Estimates for ideal, clean interfaces

R-3 Mo₃Te₄ (01-12)/Pm-3m YZn (110)
functional: estimated r2SCAN+rVV10
work of separation (WoS): 1.61 J/m^2

P63/mmc BaAgP(0001) on P42/mnm MgH2(100)
functional: estimated r2SCAN+rVV10
work of separation (WoS): 0.48 J/m^2

Fd-3m HfW2(111) on Im-3m Nb(111)
functional: estimated r2SCAN+rVV10
work of separation (WoS): 5.55 J/m^2

P6₃/mmc AuSn (10-10)/Cmcm CrB (010)
functional: estimated r2SCAN+rVV10
work of separation (WoS): 2.66 J/m^2